Approximate values: calculated results with some random noise added.

For reference, the approximate HSE06 hybrid DFT binding energy (positive if they attract) (Cd_Ga(-1) + Zn_Ga(-1) → Cd_Ga–Zn_Ga(-2)) for zinc substituting for gallium neighboring cadmium substituting for gallium in zinc-blende GaP (F-43m) is about -0.1 eV.
In approximate r2SCAN meta-GGA, the top of the highest hop in which the guest moves associated with V_Ta-mediated Zr_Ta diffusion in bcc Ta is about 0.5 eV.
With approximate r2SCAN meta-GGA, the migration barrier (along [0 1 0]) for V_O-mediated C_O diffusion in anatase TiO2 (charge state 0) is about 2.24 eV.
With the approximate r²SCAN+rVV10 functional, the work of separation for F-43m BN(110) on I23 Bi12GeO20(110) works out to 0.9 J/m².
With the approximate HSE06 hybrid DFT functional, the metastable transition level below conduction band (-1/-2) for nitrogen substituting for oxygen neighboring indium substituting for hafnium in baddeleyite-type HfO2 works out to about 3.7 eV.
Approximate r²SCAN with HSE06 band edges hole barrier for the GaN (000-1)–Pd2Ga interface (remark: this method failed its lab check): 1.21 eV.
Going by approximate r²SCAN (Ansatz, on VASP's structure, spin orbit: False), the shift of the electron barrier for silicon contacted by amorphous Mo0.33Si0.67 (sample 2) with Sb in place of Si at site 1 of plane 3 (4 neighboring Si atoms) should be about -0.38 eV.
System: hydrogen in an interstitial position neighboring lanthanum substituting for calcium in fluorite CaF2 (remark: La_Ca–H_i(+2) is lower with its parts further apart); functional: approximate HSE06 hybrid DFT; binding energy (positive if they attract) (Fermi level at mid-gap): about -1.88 eV.
Note that the approximate HSE06 hybrid DFT binding energy (positive if they attract) (between neutral defects) for magnesium substituting for titanium neighboring aluminum substituting for titanium in tetragonal SrTiO3 (I4/mcm) (remark: sensitive to the host's soft mode; the perfect host can distort, which the reference lacks; the host may rearrange around Al_Ti–Mg_Ti(0); the host may rearrange around Mg_Ti(0)) is about 0.25 eV.
Based on approximate r2SCAN meta-GGA, the lowest energy found relative to the nearest pair (charge -1, 4.89 Å apart) for N on O's site next to Si on Hf's site in HfSiO4 (I41/amd) is estimated at 0.59 eV.
In this work, the upper bound on the migration barrier (in all three dimensions) for fluorine diffusing interstitially in α-quartz GeO2 (charge state -1) at the approximate r2SCAN meta-GGA level is about 0.9 eV.
With the approximate HSE06 hybrid DFT functional, the migration barrier (in all three dimensions) for P migration by the vacancy mechanism in BAs (F-43m, zinc-blende, on As's site, paired with a vacancy of As, charge +1) (remark: r2SCAN's barrier changed by +0.53 eV from the smaller supercell to the larger, so it may not be converged in the cell's size; The final single points moved r2SCAN's barrier by -0.16 eV, so it depends on the k-points, or on which electronic state a run finds; In r2SCAN the search met a form with two or more host atoms on other elements' sites, 4.3 eV under the path's top; In r2SCAN a state with 2 unpaired electrons is lower at the lowest form or the saddle, and no path was calculated in it) works out to 6.0 eV.
The approximate HSE06 hybrid DFT result for the metastable transition level below conduction band (+1/0) of the titanium vacancy neighboring lanthanum substituting for strontium in antiferrodistortive SrTiO3 (remark: sensitive to the host's soft mode; the perfect host can distort, which the reference lacks; the host may rearrange around La_Sr–v_Ti(+1); the host may rearrange around La_Sr–v_Ti(0); La_Sr–v_Ti can rearrange into a lower defect) is 1.92 eV.
Note on Cd on Ga's site next to Sn on Ga's site in wurtzite GaN (P63mc): transition level above valence band (+1/0) with approximate HSE06 hybrid DFT is about 0.15 eV.
[approximate r²SCAN+rVV10 with HSE06 band edges] The conduction offset (film less substrate) for the MgBr2 (0001) [P-3m1]/CaO (100) [Fm-3m] interface is about -2.68 eV.
The approximate HSE06 hybrid DFT data give the binding energy (positive if they attract) (Bi_Si(+1) + H_i(-1) → Bi_Si–H_i(0)) for hydrogen in an interstitial position neighboring bismuth on a lattice site in c-Si as about 1.53 eV.
Evaluating the transition level above valence band (+4/+2) for nitrogen substituting for oxygen neighboring lanthanum substituting for hafnium in ferroelectric orthorhombic HfO2 (remark: La_Hf–N_O(+4) has rearranged away from the named sites; La_Hf–N_O(+4) may not be converged) with approximate HSE06 hybrid DFT gives about 1.3 eV.
